# Neural-network predictions for real and hypothetical materials (not first-principles results)

ML-r²SCAN+rVV10 predicts that neutral V_Br in SnAgCsBr6 in P312 (bromine chemical potential at its upper limit) has a defect formation enthalpy ΔHf of 1.72 eV.